Estimated by a model fitted to DFT

face-centered cubic Ni(111)/cubic SnF₃(100) stack
functional: ML-r2SCAN+rVV10
remark: this method failed a lab check: work of separation
W_sep: 0.5 J/m2